Calculated results with some random noise added

We ran approximate HSE06 hybrid DFT on Se on As's site next to Sn on Ga's site in zinc-blende GaAs in F-43m and found that its Eb for Se_As^• + Sn_Ga^• -> (Se_As-Sn_Ga)^•• (positive if bound) is -0.56 eV.